Machine-learning estimates (not first-principles results):

At the ML-r2SCAN+U level, neutral V_O in Mo8MgHf2O20 (P-1) (O-rich) shows a formation energy of 4.9 eV. At the ML-r2SCAN meta-GGA level, Hg2Sc6N (Fm-3m) shows a bulk modulus of 88 GPa. According to ML-r2SCAN meta-GGA, ZnCuZrMg (I4/m) has a plasma frequency of 3.9 eV. At the ML-r2SCAN+rVV10 level, In-Al-Se glass (38 at.% Al and 21 at.% Se, balance In) (remark: a learned potential made the glass) shows a Young's modulus of 52 GPa. According to ML-r2SCAN meta-GGA, Zn11Mg3Ca8N3 (P31m) has a shear modulus of 31 GPa. At the ML-r2SCAN+rVV10 with HSE06 band edges level, La_S in La2S3 (lanthanum sulfide) (R-3m) (in the growth that favours it most) (remark: further charges may be stable) shows a formation energy with Fermi level in mid gap of 1.4 eV. According to ML-HSE06 hybrid DFT, the (010) surface plane of CaBaGeO4 (P21/m) (from the bulk band edges) has an ionization potential of 7.4 eV. At the ML model of a learned potential level, amorphous Si73Al14La13 oxide shows a density of 2.8 g/cm³. At the ML-HSE06 + SOC level, a Hg0.6875Mg0.3125Se0.1875Te0.8125/AlP heterostructure, pseudomorphic on In0.4375Ga0.5625As(110) (remark: this method failed a lab check) shows a hole barrier from the first layer into the second of 1.1 eV. According to ML-r2SCAN meta-GGA, Mg7Pt4Sr3 (C2/m) has a plasma frequency of 3.6 eV. According to ML-r2SCAN+rVV10, the (116) surface plane of GaGe2P (I-42d) has a surface energy of 1.1 J/m². According to ML-HSE06 hybrid DFT, Na2SrS2O8 (R-3m) has an estimated band gap of 7.7 eV. At the ML-r2SCAN+rVV10 level, the (11-20) surface plane of W3TlTe3 (P63/m) shows a surface energy of 0.3 J/m². At the ML-r2SCAN+rVV10 level, Sb-Se-As-Te glass (30 at.% Se, 18 at.% As and 12 at.% Te, balance Sb) (remark: a learned potential made the glass) shows a Young's modulus of 23 GPa. At the ML-r2SCAN meta-GGA level, Be2AgNaF6 (C2/c) shows an estimated band gap of 3.6 eV. At the ML-r2SCAN+rVV10 level, the (10-3) surface plane of SnS3 (P21/m) shows a surface energy of 0.2 J/m². At the ML-r2SCAN+rVV10 level, the niobium–potassium anti-site defect pair in NbKTe2 (R3m) (charge: 0) shows an energy to exchange two nearby atoms of 4.1 eV. According to an ML model of a learned potential, amorphous La62Si38 oxynitride with 27% N has a density of 5.2 g/cm³. At the ML-HSE06 hybrid DFT level, HfNCl (R-3m) shows an estimated band gap of 3.2 eV. According to ML-r2SCAN meta-GGA, Ac4C9 (I-43d) has a shear modulus of 44 GPa. According to ML-r2SCAN meta-GGA, CsSiI3 (R3m) has an electronic permittivity of 6.6. According to an ML model of a learned potential, magnesium silicon titanium oxide glass (Mg0.55Si0.41Ti0.04O1.45) has a density of 2.7 g/cm³. At the ML-HSE06 + SOC level, a GaSb/In0.75Al0.25As heterostructure, pseudomorphic on ZnTe(001) (remark: this method failed a lab check) shows a hole barrier from the first layer into the second of 0.7 eV. At the ML-r2SCAN meta-GGA level, Pd3La5 (P63/mcm) shows a shear modulus of 12 GPa. At the ML-DD-RSH-CAM with spin-orbit coupling level, C21H13CdNO4 (P-1) shows an estimated band gap of 4.8 eV. At the ML-r2SCAN meta-GGA level, the (010) surface plane of CaSr2F7 (C2/m) shows a surface energy of 0.5 J/m². According to ML-HSE06 hybrid DFT, the (110) surface plane of GaGe3N5 (Pna21) (from the bulk band edges) has an ionization potential of 6.9 eV. At the ML-r2SCAN meta-GGA level, Ti3V10O16 (R-3m) shows a hole mass of 9 m_e. According to ML-r2SCAN with HSE06 band edges, V_F in AgAsF6 (silver hexafluoroarsenate) (R-3m) (remark: further charges may be stable) has a transition level above valence band (+1/0) of 1.9 eV. At the ML-r2SCAN+rVV10 with HSE06 band edges level, V_Se in CdMgLa2Se5 (P2/c) (in the growth that favours it most) (remark: further charges may be stable) shows a formation energy with Fermi level in mid gap of 0.8 eV. At the ML-r2SCAN+rVV10 level, Ca3PbF8 (R-3m) shows a mean electron effective mass of 1.1 electron masses. According to ML-r2SCAN meta-GGA, the (130) surface of Sr2CaP2 (Cmc21) (from the bulk band edges) has an ionization potential of 3.3 eV.